Surrogate-model predictions

## hexagonal close-packed Os(10-10)/orthorhombic VB(010) junction
estimated r²SCAN+rVV10 results
separation work: 6 J/m2